Nb(110) on Mg-terminated cubic perovskite-type KMgF$_{3}$(001) / ML-r2SCAN+rVV10 with HSE06 band edges / electron barrier height: 3.48 eV